compound, space group, case, functional, remark, result
Cs2TcICl5, I4mm, -, ML-r2SCAN+rVV10, -, effective mass of holes 2.55 m₀
a-Si23.5Sr10.5La8O34.8N23.2, -, -, ML-r2SCAN, a learned potential made the glass, estimated gap with tail states 3.05 eV
two-layer NbTe2 slab, -, -, ML-r2SCAN+rVV10, this method failed a lab check, work of separation 0.452 J m⁻²
Sn2S3, Pnma, interstitial Mg, "an ML model of the study of a defect (r2SCAN+rVV10, against HSE06's band edges)", further charges may be stable, defect formation energy at mid-gap under the most favorable growth conditions 1.49 eV
cubic YN (100)/fluorite CaF2 (110), -, -, ML-r2SCAN+rVV10, this method failed a lab check, work of separation 0.88 J m⁻²
Mg5NiPt4, P4/mmm, -, ML-r2SCAN, -, Drude plasma frequency 6.11 eV
TiNb3Cr2C5, Pm, -, ML-r2SCAN, -, estimated E_gap 0.00 eV
In2BaAl2O7, P-421m, -, ML-r2SCAN, -, me* 0.39 m₀